Estimated by a model fitted to DFT

{"formula": "face-centered cubic Al(111) on top of pyrite-type PdAs2(111)", "xc": "ML-predicted r²SCAN+rVV10", "work of separation [J/m²]": 2.24}
{"formula": "orthorhombic Cr3C2(101) on top of cubic AlAs(110)", "xc": "ML-predicted r²SCAN+rVV10", "remark": "this method failed a lab check: work of separation", "work of separation [J/m²]": 2.27}
{"formula": "cubic LuRh2(111) on top of trigonal SrZn2P2(0001)", "xc": "ML-predicted r²SCAN+rVV10", "remark": "this method failed a lab check: work of separation", "work of separation [J/m²]": 2.29}
{"formula": "AgMg(110) on Ta2C(01−12) (anti-CdI2 structure)", "xc": "ML-predicted r²SCAN+rVV10", "remark": "this method has passed no lab check, and failed one on pairs that react", "work of separation [J/m²]": 2.41}